Formula & Symmetry & Theory & Remark & Estimated minimum direct band gap [eV] \\
\hline
monoclinic Na12 O17 V4 & Pm, no. 6 & ML-r²SCAN & - & 3.22 \\
CsKAgAs & P21/m & ML-r2SCAN+rVV10 & - & 1.36 \\
ZnBe2N2 & P-3m1 & ML-PBEsol & - & 2.90 \\
triclinic Ge12 Li9 N1 O4 Se2 & P-1, no. 2 & ML-r2SCAN+rVV10 & - & 0.82 \\
orthorhombic Ag1 Cd1 Rb1 Te2 & Ima2, no. 46 & ML-HSE06 & - & 1.78 \\
trigonal Ac3 Cs1 Mn2 O9 & P-3m1, no. 164 & ML-r2SCAN+U & - & 2.19 \\
cubic Co4 Ga1 Ir1 S8 & F-43m, no. 216 & ML-HSE06 & - & 1.61 \\
cubic Cd1 P3 & Im-3, no. 204 & ML-HSE06 & - & 1.06 \\
AlAg4Rh3Se8 & P63/mmc & ML-r2SCAN+rVV10 & - & 0.59 \\
cubic Co1 O6 S1 Sr2 & Fm-3m, no. 225 & ML-HSE06 & - & 4.07 \\
tetragonal Fe4 Mo3 O12 Tc1 & I4/mmm, no. 139 & ML-HSE06 & - & 1.37 \\
trigonal Co1 Cs2 F6 Li1 & P-3m1, no. 164 & ML-HSE06 & - & 4.81 \\
Sr2Mg2Nb2CrO12 & C2/m & ML-r²SCAN & - & 1.49 \\
rhombohedral Ge3 Na1 Sb1 Te5 & R3m, no. 160 & ML-HSE06 & - & 1.04 \\
C6H2PO2F5 & Pm & ML-HSE06 & - & 5.08 \\
orthorhombic Bi3 Ce1 Te6 & C222$_{1}$, no. 20 & ML-HSE06 & - & 1.28 \\
tetragonal Al1 Be1 Cu1 Mg1 S4 & I-4, no. 82 & ML-HSE06 & - & 3.75 \\
cubic Cd1 F6 Np1 & Fm-3m, no. 225 & ML-r2SCAN+U & - & 2.81 \\
huntite-type GdAl$_{3}$(BO$_{3}$)$_{4}$ & - & ML-r2SCANh & - & 6.59 \\
BaMnF4 & I4/mcm & ML-r2SCAN+U & - & 3.99 \\
rhombohedral O12 Sm4 Ti3 & R-3, no. 148 & ML-HSE06 & 4f levels left out & 4.65 \\
trigonal Cr1 Mg1 Se2 Te2 Y1 & P3, no. 143 & ML-HSE06 & - & 1.24 \\
orthorhombic Br10 F1 Tc2 Tl1 & Pmm2, no. 25 & ML-HSE06 & - & 1.95 \\
orthorhombic Cl3 Cs1 Mg1 & Pnma, no. 62 & ML-r²SCAN & - & 5.78 \\
orthorhombic S4 Sn1 Ti1 & Cmc2$_{1}$, no. 36 & ML-HSE06+D3 & - & 1.09 \\
triclinic Ca3 O45 Sr2 Ti20 & P-1, no. 2 & ML-HSE06 & - & 4.31 \\
PtS & P4/nmm & ML-HSE06 & - & 1.68 \\
hexagonal ordered Sr$_{0.5}$Ca$_{0.5}$Te & P6$_{3}$/mmc, no. 194 & ML-HSE06 & - & 3.09 \\
monoclinic Ag2 As2 Mn1 S6 & C2/c, no. 15 & ML-HSE06 & - & 2.25 \\
triclinic H20 O6 Si14 & P-1, no. 2 & ML-r2SCAN+rVV10 & - & 3.44 \\
monoclinic Br8 H2 Nb1 Tl1 & C2/m, no. 12 & ML-r2SCAN+rVV10 & - & 1.50 \\
rhombohedral Co1 Nb2 O8 Ra2 & R-3, no. 148 & ML-r2SCAN+U & - & 3.48 \\